A fitted model's guesses for possibly hypothetical materials (not simulated directly).

ML-DFT (r2SCAN) run on Co on CdSe(0001) finished: interface energy = 1.8 J/m²
ML-DFT (r2SCAN) run on Os on InGaAs2(001) finished: interface energy = 1.8 J/m²
ML-DFT (r2SCAN) run on HfMo2 on top of AlSb(001) finished: interface energy = 0.7 J/m²
ML-DFT (r2SCAN) run on YB12 on top of CdZnTe2(110) finished: interface energy = 1.7 J/m²
ML-DFT (r2SCAN) run on Pt3Ga on top of H-terminated diamond(100) finished: interface energy = 1.6 J/m²
ML-DFT (r2SCAN) run on TaSi2 on top of 4H-SiC(0001) finished: interface energy = 2.6 J/m²
ML-DFT (r2SCAN) run on TaB on In2AsP(001) finished: interface energy = 1.6 J/m²
ML-DFT (r2SCAN) run on YPt3 on top of 6H-SiC(000-1) finished: interface energy = 0.9 J/m²